Surrogate-model predictions

1. 4H-SiC, N_Si-Se_C pair: ML-HSE06 binding energy associated with N_Si(-1) + Se_C(0) → N_Si–Se_C(-1) 2.41 eV
2. monoclinic HfO2, complex of lutetium substituting for hafnium and a Mg_Hf substitution: estimated HSE06 (remark: shallow levels aren't counted) thermodynamic charge transition level (-1/-3) from the valence band 1.68 eV